# Learned estimates of DFT results (not simulated directly)

ML-r2SCAN+U predicts that monoclinic AuCo3O8 [C2/m, No. 12] has a ρ of 6.30 g/cm3.